1. uranium oxysulfide [P4/nmm], O vacancy migration, ion charge: -2, path: the easiest: ML-r²SCAN+U on a learned potential's paths migration barrier 1.07 eV
2. Ba6Mg2ZrV6O25 [I-42m], Ba migration by the vacancy mechanism, charge: 2, path: the easiest: ML-HSE06 on a learned potential's paths migration barrier 1.54 eV
3. barium aluminate [P2₁], Baᵢ diffusion, ion charge: 2, path: the easiest: ML-r²SCAN on a learned potential's paths migration barrier 1.22 eV
4. yttrium disilicate [Fd-3m], O vacancy migration, ion charge: -2, path: the easiest: ML-r²SCAN on a learned potential's paths migration barrier 0.75 eV